Surrogate-model predictions

[ML-r2SCAN+rVV10] P4_2/nmc ZrO2(001) with an I4/mcm Mo5Si3(100) overlayer: shortest interatomic distance across the interface = 1.98 angstrom
[ML-r2SCAN+U] ZnCoSnF6 (zinc cobalt tin fluoride) (P312, no. 149), (11-20)-oriented surface, from the bulk band edges: electron affinity χ = 3.11 eV